| crystal | symmetry | case | theory | defect formation energy [eV] |
|---|---|---|---|---|
| Fr6I2Br3 | C2/m | neutral Br vacancy, Br-rich | ML-r²SCAN+rVV10 | 4.05 |
| La<sub>6</sub>In<sub>5</sub>O | R-3c | neutral missing La atom, lanthanum-rich environment | ML-r2SCAN | 1.73 |
| Ti<sub>3</sub>FeO<sub>2</sub> | Fddd | neutral missing O atom, oxygen-rich environment | ML-r2SCAN | 5.48 |
| Nb<sub>2</sub>AlCo<sub>7</sub>MoRh<sub>9</sub> | I-4m2 | neutral missing Mo atom, molybdenum-rich environment | ML-r2SCAN | 2.07 |
| La<sub>2</sub>Cu<sub>9</sub>Ti<sub>8</sub>Ru<sub>4</sub>O<sub>36</sub> | Immm | neutral missing Cu atom, copper-rich environment | ML-r2SCAN | 1.31 |
| Ca4As2Se | P42mc | neutral Se vacancy, Se-rich | ML-r²SCANh | 5.01 |
| Fe<sub>3</sub>Ag<sub>2</sub> | I4/mmm | neutral missing Fe atom, iron-rich environment | ML-r2SCAN | 1.15 |
| Ba7Ge13N22 | Cmce | neutral Ge vacancy, Ge-rich | ML-r2SCAN | 4.43 |